Estimates, from a fitted model

For each compound: ML-estimated band gap [eV]; ML-estimated formation enthalpy per atom [eV atom⁻¹]; ML-estimated highest phonon frequency [cm⁻¹]
CaAl$_2$P$_2$O$_7$: 6.6 -3.1 1145
Ba$_6$Ga$_3$Ge$_6$Br$_3$N$_{14}$: 3.1 -0.9 876
BaTm$_2$MnO$_5$: 2.8 -3.3 712
Na0.5K0.5PSe2: 2.1 -0.64 416
Pb$_{0.12}$Mn$_{0.28}$Ca$_{0.3}$Sr$_{0.3}$MoO$_4$: 2.5 -2.4 910
Sm4Mg(SbSe5)2: 1.2 -1.5 251
CsSrAsS$_4$: 2.9 -1.2 452
BaNd$_2$Zn$_{0.94}$Cd$_{0.06}$Se$_5$: 2.0 -1.9 242